Machine-learning estimates for known or invented materials (not simulated directly)

Formula, Space group, Theory, Estimated band gap [eV]
Cs2LaInS4, R-3m, ML-HSE06, 2.99
BaCaBe4Al5N9, P4/m, ML-DD-r2SCANH with spin-orbit coupling, 4.70